Within ML-r²SCAN with HSE06 band edges, a substitutional platinum impurity at the indium site (Pt$_\text{In}$) in silver scandium indium sulfide (AgSc$_{2}$InS$_{5}$) in Cmc2$_{1}$ (in the growth that favours it most) (remark: further charges may be stable) is found to have a formation energy (E$_{F}$ = E$_{g}$/2) of 1.2 eV.

A substitutional sulfur impurity at the cadmium site (S$_\text{Cd}$) in CdZnSi$_{2}$P$_{4}$ in I$\bar{4}$ was studied in an ML model of the study of a defect (r²SCAN, against HSE06's band edges) (remark: further charges may be stable), where its defect formation energy at mid-gap under the most favorable growth conditions equals 2.4 eV.

Within ML-r²SCAN with HSE06 band edges, a gallium vacancy (V$_\text{Ga}$) in Nb-Ir-Ga-Bi compound Nb$_{2}$Ir$_{2}$GaBi in I$\bar{4}$2d (in the growth that favours it most) (remark: further charges may be stable) is found to have a formation energy (E$_{F}$ = E$_{g}$/2) of 3.8 eV.

Within ML-r²SCAN+rVV10 with HSE06 band edges, a Cu-site vacancy (V_Cu) in BaCuAsSe₃ in P3̄ (at the chemical potential limit most favorable to the defect) (remark: further charges may be stable) is found to have a formation energy (E$_{F}$ = E$_{g}$/2) of 0.0 eV.

Within ML-r²SCAN with HSE06 band edges, interstitial Ag in Rb2Ag4S3 in C2/m (in the growth that favours it most) (remark: further charges may be stable) is found to have a formation energy (E$_{F}$ = E$_{g}$/2) of 0.9 eV.

Within ML-r²SCAN+rVV10 with HSE06 band edges, a cadmium vacancy (V$_\text{Cd}$) in cadmium zinc telluride (Cd$_{4}$ZnTe$_{5}$) in R3m (in the growth that favours it most) (remark: further charges may be stable) is found to have a formation energy (E$_{F}$ = E$_{g}$/2) of 0.9 eV.

The nitrogen interstitial (N$_\text{i}$) in tin monophosphide in C2/m was studied in an ML model of the study of a defect (r²SCAN+rVV10, against HSE06's band edges) (remark: further charges may be stable), where its defect formation energy at mid-gap under the most favorable growth conditions equals 2.8 eV.

A barium self-interstitial (Ba$_\text{i}$) in barium zirconium sulfide in Pnma (in the growth that favours it most) was studied in ML-r²SCAN with HSE06 band edges (remark: further charges may be stable), where its formation energy (E$_{F}$ = E$_{g}$/2) equals 1.9 eV.

A substitutional carbon impurity at the arsenic site (C$_\text{As}$) in Ba$_{2}$ScAsO$_{6}$ in Fm$\bar{3}$m (in the growth that favours it most) was studied in ML-r²SCAN with HSE06 band edges (remark: further charges may be stable), where its formation energy (E$_{F}$ = E$_{g}$/2) equals 2.6 eV.

Within ML-r²SCAN+rVV10 with HSE06 band edges, the hydrogen interstitial (H$_\text{i}$) in cesium holmium zinc telluride (CsHoZnTe$_{3}$) in Cmcm (in the growth that favours it most) (remark: further charges may be stable) is found to have a formation energy (E$_{F}$ = E$_{g}$/2) of 1.9 eV.

A substitutional iron impurity at the yttrium site (Fe$_\text{Y}$) in calcium yttrium oxide (CaY$_{2}$O$_{4}$) in Cmcm (in the growth that favours it most) was studied in ML-r²SCAN with HSE06 band edges (remark: further charges may be stable), where its formation energy (E$_{F}$ = E$_{g}$/2) equals 1.0 eV.

Antisite barium on the calcium sublattice (Ba$_\text{Ca}$) in barium calcium oxide (BaCa$_{2}$O$_{3}$) in P$\bar{3}$m1 (in the growth that favours it most) was studied in ML-r²SCAN with HSE06 band edges (remark: further charges may be stable), where its formation energy (E$_{F}$ = E$_{g}$/2) equals 0.6 eV.

Within ML-r²SCAN with HSE06 band edges, antisite sulfur on the zinc sublattice (S$_\text{Zn}$) in Zn$_{2}$SiS$_{2}$ in P3m1 (in the growth that favours it most) (remark: further charges may be stable) is found to have a formation energy (E$_{F}$ = E$_{g}$/2) of 2.5 eV.

A selenium vacancy (V$_\text{Se}$) in bismuth indium selenide (Bi$_{3}$InSe$_{6}$) in R3m (in the growth that favours it most) was studied in ML-r²SCAN+rVV10 with HSE06 band edges (remark: further charges may be stable), where its formation energy (E$_{F}$ = E$_{g}$/2) equals 0.7 eV.

Within ML-r²SCAN with HSE06 band edges, Si on Ga's site in Ga3AlN4 in P-43m (in the growth that favours it most) (remark: further charges may be stable) is found to have a formation energy (E$_{F}$ = E$_{g}$/2) of -0.6 eV.

The fluorine interstitial (F$_\text{i}$) in silicon carbide in P6$_{3}$mc was studied in an ML model of the study of a defect (r²SCAN, against HSE06's band edges, with one trapped carrier's self-interaction removed) (remark: further charges may be stable), where its defect formation energy at mid-gap under the most favorable growth conditions equals 5.3 eV.